These calculated values have been blurred a little, so none is exact

## monoclinic HfO2 [P21/c], La_Hf-La_Hf complex
approximate HSE06 results
remark: the host may rearrange around La_Hf–La_Hf(0)
association energy for La_Hf(0) + La_Hf(0) → La_Hf–La_Hf(0): 1.21 eV